Estimated by a model fitted to DFT

formula & symmetry & system & functional & result \\
\hline
β-Ga2O3 & - & Ta_Ga substitution paired with an extra, interstitial C atom & ML-estimated HSE06 & binding energy for Ta_Ga(+1) + C_i(+1) → Ta_Ga–C_i(+2) 0.21 eV \\
baddeleyite-type HfO2 & - & Cu_i interstitial beside a Cu atom occupying a Hf site & surrogate HSE06 & complex binding energy for total charge +1 1.53 eV \\
4H-SiC & - & Zn at a site normally held by C adjacent to a single C vacancy & ML-HSE06 & binding energy (positive if they attract) (Zn_C(-2) + v_C(+1) → Zn_C–v_C(-1)) 2.52 eV \\
wurtzite AlN & - & Si substituting for N beside Sc at an Al site & ML-estimated HSE06 & binding energy of the pair in charge state +1 0.22 eV \\
hafnon, HfSiO4 & - & Sn atom occupying a Si site beside K at a Si site & ML-HSE06 & pair binding energy (K_Si(0) + Sn_Si(0) → K_Si–Sn_Si(0)) 0.36 eV \\
wurtzite GaN & - & Hf_Ga-Na_i complex & ML-predicted HSE06 & complex binding energy with E_F at the conduction band's bottom -0.38 eV \\
C & Fd-3m & B substituting for C and Mn at an interstitial site side by side & ML-predicted HSE06 & binding energy (positive if they attract) (B_C(-1) + Mn_i(+1) → B_C–Mn_i(0)) 1.59 eV \\
Hf0.5Zr0.5O2 in hafnia's polar orthorhombic form, with Hf and Zr in alternate (001) planes & - & complex of a V_Hf vacancy and a V_Hf vacancy & surrogate HSE06 & energy lowering upon pairing, v_Hf(-1) + v_Hf(-1) → v_Hf–v_Hf(-2) 1.42 eV \\